## Fe0.87B0.11Ge0.02 metallic glass
ML-r²SCAN results
remark: a learned potential made the glass
per-atom formation energy: 0.1 eV/atom

## BaPbAl4O8 (P-1)
ML-r²SCAN results
low-frequency dielectric constant: 11